Machine-learning estimates for known or invented materials (not first-principles results).

crystal & space group & theory & remark & result \\
\hline
melt-quenched amorphous Si27.2K12.2O60.6 & - & ML-r²SCAN+rVV10 & a learned potential made the glass & density 2.3 g/cm³ \\
bilayer SbI3 & - & ML-r²SCAN+rVV10 & this method failed a lab check & work of separation 0.19 J/m² \\
H32N6NiO4S4Te30U2 & P-1 & ML-HSE & - & predicted band gap 1.0 eV \\
Sr2Er2SnSe3O13 & P-1 & ML-r²SCAN & - & electronic permittivity 3.5 \\